Estimated by a model fitted to DFT

ML-estimated HSE06 run on wurtzite GaN [P63mc], nearest-neighbour pair of the C_Ga substitutional defect and F occupying one N site (remark: shallow levels aren't counted) finished: E(+3/+1) − E_VBM = 1.98 eV
surrogate HSE06 run on α-Al2O3, one Cu atom in an interstitial position next to a single Cr interstitial (remark: shallow levels aren't counted) finished: transition level for +4/+3 relative to the VBM = 2.03 eV
surrogate HSE06 run on monoclinic HfO2 [P21/c], lutetium on the hafnium site next to a V_Hf vacancy (remark: shallow levels aren't counted) finished: transition level above valence band (-1/-3) = 2.18 eV
ML-HSE06 run on beta-Ga2O3, one Sc atom in place of a host Ga atom adjacent to Zn on the Ga sublattice (remark: shallow levels aren't counted) finished: (0/-1) level measured from the valence band maximum = 0.98 eV
ML-estimated HSE06 run on monoclinic ZrO2, N on O's site next to interstitial N (remark: shallow levels aren't counted) finished: thermodynamic +4/+2 level above the valence band = 1.35 eV